At the ML-PBEsol level, Sc10Ta10Ti5In3N2 (P4/mmm) shows a bulk modulus of 113 GPa.